Task: estimate the ML-r2SCAN result for amorphous Fe80Ni10Ta5Al5 (remark: a learned potential made the glass).
Answer: ρ 8.3 g/cm³

Q: What does ML-r2SCAN+rVV10 give for a-Si–La–In–O (22.1 at.% Si, 10 at.% La, 3.6 at.% In and 64.4 at.% O) (remark: a learned potential made the glass)?
A: The ρ is 4.0 g/cm³.

Task: estimate the ML-r2SCAN+rVV10 result for a-Zn–La–Sn–O (23.2 at.% Zn, 11.6 at.% La, 8.2 at.% Sn and 57 at.% O) (remark: a learned potential made the glass).
Answer: ρ 6.1 g/cm³

Task: estimate the ML-r2SCAN+rVV10 result for a-Si–Nb–B–O–N (28.5 at.% Si, 5.1 at.% Nb, 2.9 at.% B, 41.9 at.% O and 21.6 at.% N) (remark: a learned potential made the glass).
Answer: ρ 2.9 g/cm³

Q: What does ML-r2SCAN give for amorphous Te34W44P22 (remark: a learned potential made the glass)?
A: The ρ is 10.1 g/cm³.

Task: estimate the ML-r2SCAN+rVV10 result for amorphous Si72P20Ge8 oxide (remark: a learned potential made the glass).
Answer: ρ 2.4 g/cm³

Task: estimate the ML-r2SCAN+rVV10 result for a-W–Zr–O–N (22.8 at.% W, 7.6 at.% Zr, 41.8 at.% O and 27.8 at.% N) (remark: a learned potential made the glass).
Answer: ρ 7.2 g/cm³

Task: estimate the ML-r2SCAN+rVV10 result for a-Ta–Si–Ti–O (15.4 at.% Ta, 11.4 at.% Si, 4 at.% Ti and 69.2 at.% O) (remark: a learned potential made the glass).
Answer: ρ 5.2 g/cm³

Q: What does ML-r2SCAN+rVV10 give for amorphous Hf62La19B11N8 oxide (remark: a learned potential made the glass)?
A: The ρ is 7.8 g/cm³.

Q: What does ML-r2SCAN+rVV10 give for amorphous Al67Zn33 oxide (remark: a learned potential made the glass)?
A: The ρ is 3.8 g/cm³.

Task: estimate the ML-r2SCAN+rVV10 result for a-GaAgSiTe (atomic ratio Ga:Ag:Si:Te = 21:3:24:52) (remark: a learned potential made the glass).
Answer: ρ 4.9 g/cm³

Q: What does ML-r2SCAN+rVV10 give for a-Sc–Hf–Bi–O (18.6 at.% Sc, 9.9 at.% Hf, 9.5 at.% Bi and 62 at.% O) (remark: a learned potential made the glass)?
A: The ρ is 6.9 g/cm³.

Task: estimate the ML-r2SCAN+rVV10 result for amorphous Si84Al16 oxynitride with 24% N (remark: a learned potential made the glass).
Answer: ρ 2.6 g/cm³

Q: What does ML-r2SCAN+rVV10 give for a-Ta–Si–Ca–O (15.8 at.% Ta, 11.9 at.% Si, 4.5 at.% Ca and 67.8 at.% O) (remark: a learned potential made the glass)?
A: The ρ is 5.2 g/cm³.

Q: What does ML-r2SCAN+rVV10 give for a-GeSbS (atomic ratio Ge:Sb:S = 23:33:44) (remark: a learned potential made the glass)?
A: The ρ is 4.3 g/cm³.

Task: estimate the ML-r2SCAN result for amorphous Zr7Ir3 alloy (remark: a learned potential made the glass).
Answer: ρ 9.9 g/cm³

Task: estimate the ML-r2SCAN+rVV10 result for amorphous Al66B24P10 oxide (remark: a learned potential made the glass).
Answer: ρ 2.8 g/cm³

Q: What does ML-r2SCAN+rVV10 give for amorphous Si17As5S78 (remark: a learned potential made the glass)?
A: The ρ is 2.1 g/cm³.

Task: estimate the ML-r2SCAN result for amorphous Co61P18Ge10Zr11 (remark: a learned potential made the glass).
Answer: ρ 7.8 g/cm³

Q: What does ML-r2SCAN+rVV10 give for a-GeTeSe (atomic ratio Ge:Te:Se = 32:52:16) (remark: a learned potential made the glass)?
A: The ρ is 5.1 g/cm³.

Task: estimate the ML-r2SCAN+rVV10 result for amorphous Ti66Zr34 oxide (remark: a learned potential made the glass).
Answer: ρ 4.5 g/cm³

Q: What does ML-r2SCAN+rVV10 give for a-GeAsSbSe (atomic ratio Ge:As:Sb:Se = 49:18:3:30) (remark: a learned potential made the glass)?
A: The ρ is 4.9 g/cm³.

Q: What does ML-r2SCAN+rVV10 give for a-AsTeS (atomic ratio As:Te:S = 8:43:49) (remark: a learned potential made the glass)?
A: The ρ is 4.2 g/cm³.

Task: estimate the ML-r2SCAN+rVV10 result for a-Ta–P–B–O (15 at.% Ta, 11.7 at.% P, 2.6 at.% B and 70.7 at.% O) (remark: a learned potential made the glass).
Answer: ρ 5.1 g/cm³